All results below come from a machine-learned surrogate that estimates what the named method would give; none is a calculation or measurement. Some random noise has been added.

Estimated interface segregation energy for an extra Zr atom between lattice sites at the interface that Si(001) forms with amorphous CaO (remark: an idealized interface; a learned potential made the glass) (surrogate r2SCAN): -4.0 eV.
Within the surrogate r2SCAN approximation, the best-site segregation energy (interface minus semiconductor interior) for C substituting for Si at the boundary between Si(001) and a film of amorphous Y0.8Sr0.2O1.4 (remark: an idealized interface; a learned potential made the glass) takes the value -1.7 eV.
Entry for the first-neighbour pair formed by the Nb_Mo substitutional defect and a single Na interstitial in bulk 2H-MoS2: surrogate HSE06 defect-pair binding energy (all species neutral, positive for attraction) = 1.28 eV.
Turning to Ni substituting for Si next to a single vanadium interstitial in Si, the surrogate HSE06 association energy (energy released on pairing, with all species neutral) amounts to 2.1 eV.
Evaluating the binding energy (cost of moving the two defects far apart, all species neutral) for the S_i defect immediately neighbouring a single N interstitial in Si with surrogate HSE06 gives about 1.72 eV.
The value we adopt for the surrogate r2SCAN segregation energy per atom (most stable interface position minus a position inside the semiconductor) of a substitutional S atom at the SiGe(001) face beneath a layer of amorphous Nb0.9Ti0.1O2.45 (remark: an idealized interface; a learned potential made the glass) is -1.6 eV.
At the surrogate HSE06 level, the pair binding energy (energy of the isolated neutral defects minus that of the neutral pair) for one Al atom in place of a host Ge atom and substitutional Al on the Ge site on neighbouring sites in Ge is 0.03 eV.
For the relaxed separation work of the TiN(001)-on-Nb2O5(111) (B-type pentoxide structure) interface carrying N at an areal density of 7.9 nm^-2 (remark: this method failed a lab check: a work of adhesion's change between two substrates), surrogate r2SCAN+rVV10 yields about 0.83 J/m2.
Here the best-site segregation energy for Ru at an interstitial site at the interface between Sr5Ge3 (relaxed from COD 8101451) and Si(110) (remark: an idealized interface) is given by surrogate r2SCAN as -2.73 eV.
For Ge containing an interstitial vanadium atom attached to a vacancy whose nearest neighbours include two P, the surrogate HSE06 interstitial trapping energy (energy before capture minus energy after, neutral charge states throughout) is 3.7 eV.
